Surrogate-model predictions

ML-predicted HSE06 gives S substituting for O paired with Mn at an interstitial site at nearest-neighbour distance in monoclinic ZrO2 [P21/c] (remark: shallow levels aren't counted) a transition level below conduction band (+1/0) of 1.61 eV.